Machine-learning estimates for real and hypothetical materials (not calculations).

We ran ML-r2SCAN+rVV10 with HSE06 band edges on P63mc AlN(10-10) on Fd-3m La2Sn2O7(100) and found that its valence offset (film less substrate) is 0.96 eV.